non-crystalline Se<sub>0.57</sub>Si<sub>0.17</sub>Te<sub>0.17</sub>Sb<sub>0.09</sub> was studied in ML-r2SCAN+rVV10 (remark: a learned potential made the glass), where its formation energy per atom equals -0.22 eV/atom.

Within ML-r2SCAN+rVV10, amorphous Ga37In29Sn19Zn15 oxide (remark: a learned potential made the glass) is found to have a formation energy per atom of -1.83 eV/atom.

Within ML-DFT-r2SCAN, non-crystalline P<sub>0.77</sub>Zr<sub>0.14</sub>Si<sub>0.09</sub> (remark: a learned potential made the glass) is found to have a formation energy per atom of -0.34 eV/atom.

non-crystalline aluminum lanthanum hafnium oxynitride (Al<sub>0.56</sub>La<sub>0.3</sub>Hf<sub>0.14</sub>O<sub>1.221</sub>N<sub>0.233</sub>) was studied in ML-r2SCAN+rVV10 (remark: a learned potential made the glass), where its formation energy per atom equals -3.13 eV/atom.